Formula, Functional, Remark, Result
a-NbO1.52N0.65 on a GaN substrate, ML-r2SCAN with hybrid band edges, a learned potential made the glass; this method failed a lab check, electron barrier from GaN into Nb1O1.52N0.65 0.18 eV
a-Ga0.6Si0.4O1.03N0.44 on a GaN substrate, ML-r2SCAN with hybrid band edges, a learned potential made the glass; this method failed a lab check, electron barrier from GaN into Ga0.6Si0.4O1.03N0.44 1.39 eV